These calculated values have been blurred a little, so none is exact.

Evaluating the metastable transition level ε(0/+) measured from the VBM for O on N's site next to S on N's site in BN (F-43m) with approximate PBE0 gives 4.81 eV.
Applied to carbon occupying the silicon site at the interface of GaP grown on (001)-oriented silicon (2D concentration of 1.69×10¹⁴ atoms per cm²), approximate r2SCAN gives the E_seg (from bulk Si) as -0.3 eV.
The value we adopt for the approximate HSE06 (Ansatz, on a learned potential's structure, coarse mesh) GB segregation energy E_seg per defect of a (10-14) grain boundary in Ru with O in hole 1 is -2.23 eV.
Approximate HSE06+SOC | a Mg0.125Cd0.125Zn0.75O/Cd0.0625Zn0.9375O heterostructure, (0001) orientation, at the in-plane lattice constant of In0.1875Al0.8125N (remark: this method failed a lab check: barrier for holes) | ΔEv (Mg0.125Cd0.125Zn0.75O relative to Cd0.0625Zn0.9375O) | -0.2 eV
For the ΔEv (MoTeSe relative to BN) for a bilayer with BN on top of MoTeSe (remark: this method failed a lab check: barrier for holes), the approximate r2SCAN+rVV10 with HSE06 band edges value is about 1.2 eV.
The approximate r2SCAN+rVV10 with HSE06 band edges data give the n-type Schottky barrier for CeO2 (111) contacted by Pr (0001) (remark: this method failed a lab check: a barrier's change between two metals on one substrate; 4f levels left out) as 0.6 eV.
If approximate HSE06 is used for O substituting for As at the AlAs/GaAs(001) heterointerface (2D concentration of 1.56×10¹⁴ atoms per cm²) (remark: a nearly equal site gives another shift), the resulting ΔE for solute transfer (bulk GaAs → bulk AlAs) is -0.99 eV.
Density functional theory with approximate HSE06 puts the transition level ε(0/+) measured from the VBM for an oxygen monovacancy paired with nitrogen replacing oxygen in HfO2 (hafnium oxide) (Pca21, no. 29) (remark: a level of N_O–v_O may be missing) at 4.0 eV.
Applied to an oxygen monovacancy paired with gallium replacing hafnium in ordered Hf0.5Zr0.5O2 (Pc, no. 7, modeled as an ordered alloy), approximate PBE0 gives the transition level ε(2-/-) measured from the VBM as 5.32 eV.
As for S on P's site next to a vacancy of In in zinc-blende InP (F-43m) (remark: S_P–v_In(+1) can rearrange into a lower defect; S_P–v_In can rearrange into a lower defect; v_In(0) can rearrange into a lower defect; the host may rearrange around v_In(0); v_In can rearrange into a lower defect), the binding energy ((S(P)-V(In)) (q = +1) from S(P) (q = +1) + V(In) (q = 0), isolated defects minus complex) with approximate HSE06 comes out at 0.48 eV.
In approximate r2SCAN+rVV10 with HSE06 band edges, the ΔEv (WSSe relative to CdCl2) associated with a bilayer with CdCl2 on top of WSSe (remark: this method failed a lab check: barrier for holes) is about 3.7 eV.
